Rough figures, taken from calculations and perturbed at random.

Based on approximate HSE, the metastable transition level above valence band (+5/+4) for C on O's site next to Si on Hf's site in monoclinic HfO2 (P21/c) is estimated at 1.10 eV.
For the Vac_In–Ga_In pair in bixbyite indium oxide, the metastable transition level above valence band (-1/-2) at the approximate HSE level of theory is 2.32 eV.
Next is the H_i–Y_La pair in A-type lanthanum oxide, where approximate HSE puts the metastable transition level above valence band (+1/0) at 5.2 eV.
The approximate HSE metastable transition level above valence band (+2/+1) for the N_O–Cl_O pair in monoclinic zirconia (P21/c, No. 14) (remark: the host may rearrange around Cl_O–N_O(+2)) is 2.13 eV.
The metastable transition level above valence band (-1/-2) that approximate HSE assigns to the Sn_Hf defect in monoclinic hafnium oxide (P21/c, No. 14) is about 4.1 eV.
For a system consisting of the Vac_S–Al_Zn pair in zinc-blende ZnS, the approximate r²SCAN metastable transition level above valence band (+2/+1) is about 0.2 eV.
The short answer is that the approximate HSE metastable transition level above valence band (+8/+7) for C on O's site next to a vacancy of O in HfO2 (Pca21) (remark: the host may rearrange around C_O–v_O(+8); C_O–v_O(+8) may not be converged) is about 1.38 eV.
For C on O's site next to Sc on Zr's site in monoclinic ZrO2 (P21/c) (remark: C_O–Sc_Zr(+3) has rearranged away from the named sites), the approximate r²SCAN metastable transition level above valence band (+4/+3) is 1.46 eV.
The approximate HSE value of the metastable transition level above valence band (0/-1) for the F_O defect in α-quartz germanium dioxide is about 3.89 eV.
For a system consisting of the H_i–C_O pair in polar orthorhombic hafnium oxide (Pca21, No. 29), the approximate HSE metastable transition level above valence band (+4/+3) is about 2.31 eV.
